Output of a DFT surrogate for real and hypothetical materials (not first-principles results).

Calculations on V2RhSe6 (C2/m) with ML-r2SCAN+rVV10 yield an interband ε2 (0.5 eV) of 19.0.
With ML-r²SCAN, we obtain for KNaZr4B4Ru10 (P4/mbm) an interband ε2 (0.5 eV) of 72.
With ML-r²SCAN, we obtain for SrAg4Sb2 (R-3m) an interband ε2 (0.5 eV) of 4.9.
With ML-r²SCAN, we obtain for Ti2Au9Al (P4/mmm) an interband ε2 (0.5 eV) of 74.
With ML-r²SCAN, we obtain for Ta4CN3 (Amm2) an interband ε2 (0.5 eV) of 16.1.
Calculations on Nb6Al40Ga9O (P1) with ML-r²SCAN yield an interband ε2 (0.5 eV) of 67.
With ML-r²SCAN, we obtain for CoTiPdAu (F-43m) an interband ε2 (0.5 eV) of 57.
Calculations on MgIn11GeIrO5 (P4/nmm) with ML-r²SCAN yield an interband ε2 (0.5 eV) of 30.0.
Calculations on HfZnSi (P63/mmc) with ML-r²SCAN yield an interband ε2 (0.5 eV) of 58.
With ML-r²SCAN, we obtain for NbAgZn (P4/nmm) an interband ε2 (0.5 eV) of 55.
With ML-r²SCAN, we obtain for La32In6Ga2B3Sb (C2/m) an interband ε2 (0.5 eV) of 82.
Calculations on Li2Ca2V3O10 (I4/mmm) with ML-r²SCAN yield an interband ε2 (0.5 eV) of 1.38.
Calculations on TbZn2In2Sb4Au3 (Fm-3m) with ML-r²SCAN yield an interband ε2 (0.5 eV) of 43.9.
With ML-r²SCAN, we obtain for SrCaNiAg (Cmcm) an interband ε2 (0.5 eV) of 42.1.
Calculations on Ca3Hg2Bi4 (C2/m) with ML-r2SCAN+rVV10 yield an interband ε2 (0.5 eV) of 22.8.
Calculations on ScRuNiSn (F-43m) with ML-r²SCAN yield an interband ε2 (0.5 eV) of 31.5.